Estimates for ideal, clean interfaces

Pnma SrSnO3(010) on F-43m GaP(100) by ML-predicted r2SCAN+rVV10 => work of separation 1.5 J/m²
Cu(001)–Co2Si-structured Ni<sub>2</sub>Si(100) interface by ML-predicted r2SCAN+rVV10 (remark: this method has passed no lab check, and failed one on pairs that react) => work of separation 3.24 J/m²
Fd-3m YNi2(100) on Im-3m Na(110) by ML-predicted r2SCAN+rVV10 => work of separation 1.2 J/m²
Ir(001)–Ti-terminated 211 MAX-structured Ti<sub>2</sub>AlN(0001) interface by ML-predicted r2SCAN+rVV10 (remark: this method has passed no lab check, and failed one on pairs that react) => work of separation 7.34 J/m²
Sr(10-11) deposited on Pd<sub>2</sub>Si(10-10) by ML-predicted r2SCAN+rVV10 => work of separation 2.19 J/m²
LaGa<sub>2</sub>(10-12) deposited on TaBO<sub>4</sub>(110) by ML-predicted r2SCAN+rVV10 (remark: this method failed a lab check: work of separation) => work of separation 1.59 J/m²
HfSiO<sub>4</sub>(101) deposited on CuPN<sub>2</sub>(101) by ML-predicted r2SCAN+rVV10 => work of separation 1.41 J/m²
Rh<sub>2</sub>S<sub>3</sub>(010) deposited on c-BN(110) by ML-predicted r2SCAN+rVV10 => work of separation 0.72 J/m²
Ga<sub>4</sub>GeO<sub>8</sub>(20-1) deposited on InS(010) by ML-predicted r2SCAN+rVV10 => work of separation 0.92 J/m²
P63/mmc InGaO3(0001) on R3m InSe(0001) by ML-predicted r2SCAN+rVV10 => work of separation 0.27 J/m²
orthorhombic BiVO<sub>4</sub>(010) deposited on CaWO<sub>4</sub>(001) by ML-predicted r2SCAN+rVV10 => work of separation 1.32 J/m²
YMg(100) deposited on SrO(100) by ML-predicted r2SCAN+rVV10 (remark: this method failed a lab check: work of separation) => work of separation 1.65 J/m²
NaErS<sub>2</sub>(0001) deposited on SrMg<sub>2</sub>As<sub>2</sub>(0001) by ML-predicted r2SCAN+rVV10 => work of separation 0.59 J/m²
Ba<sub>2</sub>ZnN<sub>2</sub>(001) deposited on Sr<sub>2</sub>Nb<sub>2</sub>O<sub>7</sub>(010) by ML-predicted r2SCAN+rVV10 => work of separation 0.75 J/m²
InP(100) deposited on BaZnOS(010) by ML-predicted r2SCAN+rVV10 => work of separation 0.54 J/m²
Li(110)–O-terminated delafossite-structured PdCoO<sub>2</sub>(0001) interface by ML-predicted r2SCAN+rVV10 (remark: this method has passed no lab check, and failed one on pairs that react) => work of separation 5.26 J/m²
Co(0001)–scheelite-structured CaWO<sub>4</sub>(001) interface by ML-predicted r2SCAN+rVV10 (remark: this method failed a lab check: a work of adhesion's change between two substrates) => work of separation 0.98 J/m²
Pm-3m BaMoO3(110) on Imma NiFe2O4(100) [spinel (110)] by ML-predicted r2SCAN+rVV10 (remark: this method failed a lab check: work of separation) => work of separation 3.04 J/m²
P6/mmm SrAg5(10-10) on P4/nmm BaHCl(001) by ML-predicted r2SCAN+rVV10 (remark: this method failed a lab check: work of separation) => work of separation 0.47 J/m²
F-43m ZnSe(110) on R-3 CaPtF6(01-12) by ML-predicted r2SCAN+rVV10 => work of separation 0.54 J/m²
ScGe(010) deposited on SrTiO<sub>3</sub>(100) by ML-predicted r2SCAN+rVV10 (remark: this method failed a lab check: work of separation) => work of separation 2.5 J/m²
Ag(001)–orthorhombic perovskite-structured NaTaO<sub>3</sub>(120) interface by ML-predicted r2SCAN+rVV10 (remark: this method failed a lab check: a work of adhesion's change between two substrates) => work of separation 0.54 J/m²
ScBO<sub>3</sub>(10-14) deposited on TlBiS<sub>2</sub>(10-14) by ML-predicted r2SCAN+rVV10 => work of separation 0.53 J/m²
LuRh<sub>2</sub>(110) deposited on ZrB<sub>2</sub>(11-20) by ML-predicted r2SCAN+rVV10 => work of separation 4.76 J/m²
SnO<sub>2</sub>(101) deposited on Ba<sub>3</sub>P<sub>2</sub>O<sub>8</sub>(0001) by ML-predicted r2SCAN+rVV10 => work of separation 0.57 J/m²
YH<sub>2</sub>(110) deposited on Ni<sub>3</sub>Se<sub>2</sub>(10-11) by ML-predicted r2SCAN+rVV10 => work of separation 1.64 J/m²
NdSb(100) deposited on IrO<sub>2</sub>(101) by ML-predicted r2SCAN+rVV10 => work of separation 2.5 J/m²
TmAu(110) deposited on OsP<sub>2</sub>(101) by ML-predicted r2SCAN+rVV10 (remark: this method failed a lab check: work of separation) => work of separation 3 J/m²
P4/mmm TiAlN2(001) [rock salt (100)] on Fm-3m AgBr(110) by ML-predicted r2SCAN+rVV10 (remark: this method failed a lab check: work of separation) => work of separation 1.11 J/m²
PtAl(111) deposited on TiS<sub>2</sub>(0001) by ML-predicted r2SCAN+rVV10 (remark: this method failed a lab check: work of separation) => work of separation 1.32 J/m²
Ni<sub>3</sub>Sn<sub>4</sub>(001) deposited on Cu<sub>2</sub>CdSiTe<sub>4</sub>(001) by ML-predicted r2SCAN+rVV10 (remark: this method failed a lab check: work of separation) => work of separation 0.93 J/m²
ZnSiN<sub>2</sub>(010) deposited on AlGaN<sub>2</sub>(100) [wurtzite (11-20)] by ML-predicted r2SCAN+rVV10 => work of separation 4.78 J/m²